# Surrogate-model predictions for possibly hypothetical materials

Calculations on amorphous Ga34In30Sn20La16 oxide with ML-r²SCAN (remark: a learned potential made the glass) yield an ε$_{s}$ of 16. With ML-r²SCAN, we obtain for CeMoO(01-15) (space group R-3m) a surface energy per unit area of 1.3 J m⁻². Calculations on Cu$_\text{Cd}$ in HgCd$_{3}$Te$_{4}$ (space group I-42m) (growth conditions giving the lowest defect formation energy) with ML-r²SCAN+rVV10 with HSE06 band edges (remark: further charges may be stable) yield a formation energy with the Fermi level at midgap of 0.3 eV. With ML-r²SCAN, we obtain for NH4MgBr3 (space group P63) a ΔH$_{f}$ of -1.0 eV per atom. With ML-r²SCAN+rVV10, we obtain for the Cu$_{2}$WSe$_{4}$ homobilayer (remark: this method failed a lab check) a separation energy per unit area of 0.31 J m⁻². With ML-r²SCAN with HSE06 band edges, we obtain for Zr$_{3}$Au/InP (110) (remark: this method failed a lab check) a Schottky barrier Φ$_{n}$ of 0.3 eV. With ML-r²SCAN+rVV10, we obtain for the (331) surface of Fe2NbSc (space group Fm-3m) an electron work function of 3.8 eV. Calculations on Ge/In0.125Al0.25Ga0.625As on InP(001) with ML-HSE06 + SOC (remark: this method failed a lab check) yield a band offset CBM(In$_{0.125}$Al$_{0.25}$Ga$_{0.625}$As) − CBM(Ge) of 0.2 eV. With ML-r²SCAN+rVV10, we obtain for Pb$_{2}$SiSe$_{4}$ (space group C2) a ΔH$_{f}$ of -0.6 eV per atom. Calculations on RhS$_{4}$ (space group P2$_{1}$/c) with ML-HSE06 yield an estimated bandgap of 0.0 eV. With an ML model of a dielectric-dependent hybrid + SOC, we obtain for the interface of Ca$_{x}$Pb$_{1-x}$HfO$_{3}$ (x = 0.5) with KTaO$_{3}$ on PrScO$_{3}$(001) (remark: this method failed a lab check) a band offset VBM(Ca$_{0.5}$Pb$_{0.5}$HfO$_{3}$) − VBM(KTaO$_{3}$) of 1.0 eV. Calculations on the Li$_{2}$SiO$_{3}$ (100) (lithium metasilicate structure)–TiN (001) interface with ML-r²SCAN+rVV10 with HSE06 band edges yield a Schottky barrier Φ$_{n}$ of 1.9 eV.